Surrogate-model predictions

formula & theory & remark & work of separation per unit area [J/m^2] \\
\hline
cubic C (110)/MnS (100) junction & estimated r²SCAN+rVV10 & - & 1.5 \\
Ag (110)/AgCuS (110) junction & estimated r²SCAN+rVV10 & this method failed a lab check: work of separation & 1.3 \\
Ni₃P (100)/NaCl (100) junction & estimated r²SCAN+rVV10 & this method failed a lab check: work of separation & 0.6 \\
HfC (100)/Cr₃C (001) junction & estimated r²SCAN+rVV10 & - & 4 \\